Estimates for ideal, clean interfaces

ML-r2SCAN+rVV10 gives a film of rhombohedral Al<sub>4</sub>C<sub>3</sub>(0001) on tetragonal BaTiO<sub>3</sub>(100) a work of separation of 1.76 J/m².
ML-r2SCAN+rVV10 predicts that P4/mmm BaNb4O6(001) on P63/mmc PtSn(10-10) has a work of separation of 1.14 J/m².
ML-r2SCAN+rVV10 predicts that Im-3m Fe(100) on I4/mmm Na2HgO2(001) (remark: this method failed a lab check: work of separation) has a work of separation of 1.25 J/m².
ML-r2SCAN+rVV10 predicts that a film of fluorite-type NiSi<sub>2</sub>(110) on orthorhombic AgCuS(110) (remark: this method failed a lab check: work of separation) has a work of separation of 1.49 J/m².